Formula & Space group & Case & Theory & Remark & Result \\
\hline
tetragonal Cu$_{2}$SeS & I$\bar{4}$2d & - & ML-r2SCAN+rVV10 & - & elastic shear modulus 14 GPa \\
cubic TaNiGa(331) surface & F$\bar{4}$3m & from the bulk band edges & ML-r2SCAN & - & IP 4.7 eV \\
orthorhombic Y$_{3}$CrN$_{5}$ & Pbcn & - & ML-r2SCAN & - & estimated electronic band gap 1.2 eV \\
C2/c Li3TaO4(001) on P63/mmc WSe2(0001) & - & - & ML-r2SCAN+rVV10 with HSE06 band edges & - & valence band offset E$_{v}$(Li$_{3}$TaO$_{4}$) − E$_{v}$(WSe$_{2}$) -2.5 eV \\
a-Si$_{0.63}$La$_{0.3}$Ta$_{0.07}$O$_{1.885}$ & - & - & ML-r2SCAN & a learned potential made the glass & form. energy -3.2 eV/atom \\
orthorhombic ZrSnS$_{3}$ & Pnma & Nb at the Sn position & ML-r2SCAN+rVV10 with HSE06 band edges & further charges may be stable & trap level E$_{t}$ − E$_{v}$ (+1/0) 0.8 eV \\
Sr2Er2ZrSi2O11 & C2 & - & ML-r2SCAN & - & high-frequency dielectric constant ε$_{∞}$ 3.4 \\
orthorhombic BaBiO(BO$_{3}$) & Pnma & Ba vacancy (V$_{Ba}$) diffusion, ion charge: 2, path: the easiest & ML-HSE06 on a learned potential's paths & - & E$_{m}$ 2.4 eV \\
orthorhombic CdZn$_{2}$TeSe$_{2}$ & Cmc2$_{1}$ & Te antisite on the Zn site & ML-r2SCAN+rVV10 with HSE06 band edges & further charges may be stable & trap level E$_{t}$ − E$_{v}$ (0/−1) 1.6 eV \\
E-type europium disilicate & Pnma & - & ML-HSE06 & - & formation energy from the elements -3.1 eV/atom \\
monoclinic SrMn(CO$_{3}$)$_{2}$(20$\bar{1}$) surface & P2$_{1}$ & from the bulk band edges & ML-r2SCAN+U & - & IP 5.6 eV \\
TlSn2VF8 & P-1 & - & ML-r2SCAN+U & - & effective mass of a hole (m*$_{h}$) 8 mₑ \\
Sn on c-BN(001) & - & - & ML-r2SCAN with HSE06 band edges & this method failed a lab check & n-type SBH 3.3 eV \\
a-Si$_{0.4}$Ta$_{0.35}$Al$_{0.25}$O$_{2.05}$ & - & - & ML-r2SCAN & a learned potential made the glass & form. energy -3.0 eV/atom \\
monoclinic MgGa$_{5}$ & C2/m & - & ML-r2SCAN & - & compression modulus 56 GPa \\
Fm$\bar{3}$m LiBr (100) on a Fm$\bar{3}$m Rb$_{2}$SnCl$_{6}$ (111) substrate & - & - & ML-r2SCAN+rVV10 with HSE06 band edges & - & valence band offset E$_{v}$(LiBr) − E$_{v}$(Rb$_{2}$SnCl$_{6}$) 1.2 eV \\
HfIrIn & P-62m & Ir migration by the vacancy mechanism, path: the easiest & ML-r2SCAN on a learned potential's paths & - & E$_{m}$ 2.1 eV \\
orthorhombic Zr$_{2}$Mn$_{4}$GaFe$_{9}$Pt$_{8}$(150) surface & F222 & - & an ML model of the study of adsorption in HSE06 (starting from r2SCAN's structures) & - & ΔE_Cl* (HSE06) -2.0 eV \\
CsAgHfS3 & P21/m & - & ML-evGW0 & - & estimated electronic band gap 2.3 eV \\
a-Si$_{0.09}$As$_{0.05}$Te$_{0.78}$S$_{0.08}$ & - & - & ML-r2SCAN+D3 & a learned potential made the glass & form. energy 0.0 eV/atom \\
cubic Mg$_{3}$CdS$_{4}$ & P$\bar{4}$3m & H at the S position & ML-HSE06 & further charges may be stable & trap level E$_{t}$ − E$_{v}$ (0/−1) 3.0 eV \\
orthorhombic VW$_{6}$Mg & Cmmm & - & ML-r2SCAN & - & elastic shear modulus 104 GPa \\
orthorhombic La$_{3}$Ag$_{3}$Ga$_{8}$ & Immm & - & ML-r2SCAN & - & estimated electronic band gap 0.0 eV \\
AlGaP (Al fraction 0.75)/AlP heterojunction, strained to Al$_{0.5}$Ga$_{0.5}$As (001) & - & - & ML-HSE06 + spin-orbit coupling & this method failed a lab check & conduction band offset E$_{c}$(AlP) − E$_{c}$(Al$_{0.75}$Ga$_{0.25}$P) -0.1 eV \\
In0.25Al0.75As0.625P0.375/In0.3125Ga0.6875As on GaAs(001) & - & - & ML-HSE06 + spin-orbit coupling & this method failed a lab check & valence band offset E$_{v}$(In$_{0.25}$Al$_{0.75}$As$_{0.625}$P$_{0.375}$) − E$_{v}$(In$_{0.3125}$Ga$_{0.6875}$As) -0.7 eV \\
tetragonal La$_{5}$Ca$_{3}$Pt & P4/nmm & - & ML-r2SCAN & - & compression modulus 26 GPa \\
HfPt$_{3}$ on ZnS (001) & - & - & ML-r2SCAN with HSE06 band edges & this method failed a lab check & n-type SBH 1.3 eV \\
orthorhombic Bi$_{3}$Pt$_{4}$In$_{4}$(110) surface & Immm & - & ML-RPBE & - & RPBE adsorption energy of N 1.5 eV \\
HgCd2S3 & Fdd2 & S on Cd's site, in the growth that favours it most & ML-r2SCAN with HSE06 band edges & further charges may be stable & energy of defect formation with the Fermi level at the gap centre 1.8 eV \\
trigonal Fe$_{6}$Rh$_{2}$O & P$\bar{3}$m1 & - & ML-r2SCAN & - & unscreened plasma frequency 3.7 eV \\
Ca2MgSbAs & Cmc21 & - & ML-r2SCAN+rVV10 & - & effective mass of a hole (m*$_{h}$) 0.5 mₑ \\
orthorhombic Ba$_{4}$Te$_{3}$Se & Pmmm & - & ML-r2SCAN+rVV10 & without LO-TO splitting & ω$_{max}$(Γ) 127 cm^-1 \\